| crystal | theory | result |
|---|---|---|
| Si0.15625Ge0.78125Sn0.0625/SiGe (56.25% Ge) on GaAs(001) | ML-HSE06 + spin-orbit coupling | predicted Eg(Si0.15625Ge0.78125Sn0.0625) 0.73 eV |
| AlAsSb (75% Sb)/InGaAs (31.25% In) on GaP0.25Sb0.75(110) | ML-HSE06 + spin-orbit coupling | predicted Eg(AlAs0.25Sb0.75) 1.21 eV |